Properties predicted by machine learning for possibly hypothetical materials (not first-principles results):

ML-r2SCAN+rVV10 with HSE06 band edges gives SrF$_2$(111) with an Au(111) overlayer a barrier height Φ$_{Bn}$ of 4.5 eV.

ML-r2SCAN+rVV10 with HSE06 band edges predicts that rutile-structured TiO$_2$(100) with a CoAl(110) overlayer has a barrier height Φ$_{Bn}$ of 0.3 eV.

ML-r2SCAN+rVV10 with HSE06 band edges gives In(101) on Si2N2O(110) (sinoite structure) a barrier height Φ$_{Bn}$ of 4.1 eV.

ML-r2SCAN+rVV10 with HSE06 band edges predicts that LiCl(110) with an AgMg(110) overlayer has a barrier height Φ$_{Bn}$ of 3.2 eV.

ML-r2SCAN+rVV10 with HSE06 band edges gives LiF(001) with a Zn(0001) overlayer a barrier height Φ$_{Bn}$ of 5.9 eV.

ML-r2SCAN+rVV10 with HSE06 band edges gives Hf-ended SrHfO$_3$(101) with an Au(001) overlayer a barrier height Φ$_{Bn}$ of 3.1 eV.

ML-r2SCAN+rVV10 with HSE06 band edges predicts that Rh(111) on BaWO4(001) (scheelite structure) has a barrier height Φ$_{Bn}$ of 2.4 eV.

ML-r2SCAN+rVV10 with HSE06 band edges predicts that GaN(11−20) with a V(110) overlayer has a barrier height Φ$_{Bn}$ of 0.8 eV.

ML-r2SCAN+rVV10 with HSE06 band edges predicts that K(110) on Si2N2O(010) (sinoite structure) has a barrier height Φ$_{Bn}$ of 3.1 eV.

ML-r2SCAN+rVV10 with HSE06 band edges gives SnO$_2$(100) with a Re(0001) overlayer a barrier height Φ$_{Bn}$ of -0.2 eV.

ML-r2SCAN+rVV10 with HSE06 band edges predicts that LaInO$_3$(100) with a Rh(111) overlayer has a barrier height Φ$_{Bn}$ of 1.8 eV.

ML-r2SCAN+rVV10 with HSE06 band edges gives K(110) on LiTaO3(10−10) (lithium niobate structure) a barrier height Φ$_{Bn}$ of 0.3 eV.

ML-r2SCAN+rVV10 with HSE06 band edges gives SnO$_2$(110) with a Mo(110) overlayer a barrier height Φ$_{Bn}$ of -0.4 eV.

ML-r2SCAN+rVV10 with HSE06 band edges predicts that RuAl(110) on TeO2(100) (paratellurite structure) has a barrier height Φ$_{Bn}$ of 2.0 eV.

ML-r2SCAN+rVV10 with HSE06 band edges gives Sb(0001) on Sn-ended SrSnO3(010) (orthorhombic perovskite structure) a barrier height Φ$_{Bn}$ of 1.1 eV.

ML-r2SCAN+rVV10 with HSE06 band edges predicts that YTaO$_4$(010) with a CuAu(101) overlayer has a barrier height Φ$_{Bn}$ of 1.5 eV.

ML-r2SCAN+rVV10 with HSE06 band edges predicts that Bi$_2$O$_3$(−101) with a Ta(110) overlayer has a barrier height Φ$_{Bn}$ of 1.2 eV.

ML-r2SCAN+rVV10 with HSE06 band edges predicts that α-cristobalite-structured SiO$_2$(001) with a Bi(0001) overlayer has a barrier height Φ$_{Bn}$ of 3.0 eV.

ML-r2SCAN+rVV10 with HSE06 band edges gives CaWO$_4$(112) with an Ag(001) overlayer a barrier height Φ$_{Bn}$ of 1.2 eV.

ML-r2SCAN+rVV10 with HSE06 band edges predicts that Cu(111) on MgAl2O4(001) (spinel structure) has a barrier height Φ$_{Bn}$ of 3.4 eV.

ML-r2SCAN+rVV10 with HSE06 band edges predicts that LaInO$_3$(001) with a Pb(111) overlayer has a barrier height Φ$_{Bn}$ of 1.5 eV.

ML-r2SCAN+rVV10 with HSE06 band edges gives SnO2-ended BaSnO$_3$(001) with a Sb(0001) overlayer a barrier height Φ$_{Bn}$ of 0.1 eV.

ML-r2SCAN+rVV10 with HSE06 band edges predicts that BaO-ended BaSnO$_3$(001) with a V(110) overlayer has a barrier height Φ$_{Bn}$ of -0.7 eV.

ML-r2SCAN+rVV10 with HSE06 band edges predicts that La(111) on MgWO4(010) (wolframite structure) has a barrier height Φ$_{Bn}$ of 0.5 eV.

ML-r2SCAN+rVV10 with HSE06 band edges predicts that Sb(0001) on ZrO2(111) (baddeleyite structure) has a barrier height Φ$_{Bn}$ of 1.6 eV.

ML-r2SCAN+rVV10 with HSE06 band edges gives V$_2$O$_5$(001) with a Mo(110) overlayer a barrier height Φ$_{Bn}$ of 0.4 eV.

ML-r2SCAN+rVV10 with HSE06 band edges predicts that Ta$_3$N$_5$(110) with a Ni(111) overlayer has a barrier height Φ$_{Bn}$ of 0.5 eV.

ML-r2SCAN+rVV10 with HSE06 band edges predicts that Cr(110) on BaO-ended BaTiO3(001) (cubic perovskite structure) has a barrier height Φ$_{Bn}$ of 0.4 eV.

ML-r2SCAN+rVV10 with HSE06 band edges gives SrMoO$_4$(112) with a Ca(111) overlayer a barrier height Φ$_{Bn}$ of 0.5 eV.

ML-r2SCAN+rVV10 with HSE06 band edges gives polar orthorhombic hafnia-structured ZrO$_2$(110) with an Y(0001) overlayer a barrier height Φ$_{Bn}$ of 1.0 eV.

ML-r2SCAN+rVV10 with HSE06 band edges gives CaF$_2$(111) with a Pt(111) overlayer a barrier height Φ$_{Bn}$ of 5.0 eV.